Machine-learning estimates, not calculations

At the ML-predicted HSE06 level, the Si_As-Sr_Ga complex in zinc-blende GaAs shows a binding energy (positive if they attract) (Si_As(-1) + Sr_Ga(+1) → Si_As–Sr_Ga(0)) of 0.64 eV. According to surrogate HSE06, In on Hf's site next to interstitial C in HfZrO4 [Pc] (an ordered alloy) has a binding energy of the +3 complex of 1.22 eV. At the ML-predicted HSE06 level, Sb substituting for Si beside Ga in place of one Si atom in β-Si3N4 shows a binding energy evaluated at mid-gap of 0.58 eV. At the surrogate HSE06 level, a complex of Ag substituting for Si and a Li atom at an interstitial site in diamond cubic Si shows a binding energy (positive if they attract) (Fermi level at the valence band's top) of 0.26 eV. At the surrogate HSE06 level, N substituting for B beside substitutional Cu on the B sublattice in bulk hexagonal BN shows a fixed-charge binding energy (q = -1) of 1.96 eV. At the estimated HSE06 level, the nearest-neighbour pair of one Mg atom in place of a host Si atom and As at a site normally held by Si in 4H-SiC shows a binding energy (positive if they attract) (Fermi level at mid-gap) of 0.9 eV. At the ML-estimated HSE06 level, the Na_Al substitutional defect as a nearest neighbour of the C-on-O substitution in alpha-Al2O3 [R-3c] shows a binding energy (positive if they attract) (C_O(+4) + Na_Al(-2) → C_O–Na_Al(+2)) of 4.62 eV. According to estimated HSE06, a Sr atom occupying a Si site beside substitutional P on the Si sublattice in α-quartz SiO2 [P3221] has a fixed-charge binding energy (q = -1) of 2.58 eV. At the estimated HSE06 level, one La atom in place of a host Si atom directly beside Cu at an interstitial site in zinc-blende SiGe (an ordered alloy) shows a binding energy with the Fermi level at the conduction band's bottom of 0.5 eV. According to ML-estimated HSE06, Hf in place of one Ga atom next to a vacant Ga site in wurtzite GaN has a E_B (neutral) of 2.82 eV. According to estimated HSE06, a complex of substitutional As on the Ge sublattice and a C atom at an interstitial site in rutile GeO2 has a binding energy (positive if they attract) (Fermi level at the conduction band's bottom) of 1.58 eV. At the ML-predicted HSE06 level, a C atom at an interstitial site beside substitutional Y on the Zn sublattice in wurtzite ZnO shows an energy gain upon Y_Zn(+1) + C_i(+2) → Y_Zn–C_i(+3) of -1.04 eV. According to surrogate HSE06, one Zr atom in place of a host Al atom directly beside a single P atom replacing N in wurtzite AlN has an energy lowering upon pairing, P_N(0) + Zr_Al(0) → P_N–Zr_Al(0) of 0.28 eV. According to estimated HSE06, the Fe_Mo substitutional defect immediately neighbouring the Re-on-Mo substitution in bulk 2H-MoS2 has a neutral-state association energy of -0.08 eV. According to estimated HSE06, a complex of molybdenum in place of one titanium atom and zinc replacing a titanium atom in anatase TiO2 has a binding energy (positive if they attract) (Mo_Ti(0) + Zn_Ti(-2) → Mo_Ti–Zn_Ti(-2)) of 0.07 eV. According to estimated HSE06, the Hf_i-Li_i complex in monoclinic HfO2 [P21/c] has a binding energy associated with Hf_i(0) + Li_i(+1) → Hf_i–Li_i(+1) of 0.42 eV.